Machine-learning estimates, not calculations

estimated r²SCAN+rVV10 predicts that Nb(110) on top of Hf-terminated aluminium diboride-structured HfB2(0001) (remark: this method has passed no lab check, and failed one on pairs that react) has a separation work of 4.7 J/m².
estimated r²SCAN+rVV10 gives NiAl(110) on top of N-terminated ε-Fe2N-structured Ta2N(11−21) (remark: this method has passed no lab check, and failed one on pairs that react) a separation work of 2.5 J/m².
estimated r²SCAN+rVV10 gives R-3m Bi3Se4(0001) on P63/mmc NiSb(0001) an ideal work of separation (W_sep) of 1.9 J/m².
estimated r²SCAN+rVV10 gives SrTl(110)/NiSb(0001) an ideal work of separation (W_sep) of 2.2 J/m².
estimated r²SCAN+rVV10 predicts that RuB2(110)/Na(110) has an ideal work of separation (W_sep) of 1.9 J/m².
estimated r²SCAN+rVV10 predicts that Pm-3n Mo3Si(100) on P6/mmm YSi2(11-20) has an ideal work of separation (W_sep) of 3.4 J/m².
estimated r²SCAN+rVV10 gives Cu(111)/ScAs(100) an ideal work of separation (W_sep) of 1.9 J/m².
estimated r²SCAN+rVV10 gives triclinic HfZrO4(101) [baddeleyite (-101)]/CaMg2N2(10-11) an ideal work of separation (W_sep) of 1.7 J/m².
estimated r²SCAN+rVV10 predicts that Hf(10-10)/SnSe(100) [Pnma] (remark: this method failed a lab check: work of separation) has an ideal work of separation (W_sep) of 2.3 J/m².
estimated r²SCAN+rVV10 gives tetragonal BaTiO3(100)/Cs2Se3(010) an ideal work of separation (W_sep) of 0.6 J/m².
estimated r²SCAN+rVV10 predicts that TaO2(100)/tetragonal MoO2(001) has an ideal work of separation (W_sep) of 1.4 J/m².
estimated r²SCAN+rVV10 predicts that Au(001) on top of Ta-terminated ε-Fe2N-structured Ta2N(10−11) (remark: this method has passed no lab check, and failed one on pairs that react) has a separation work of 4.2 J/m².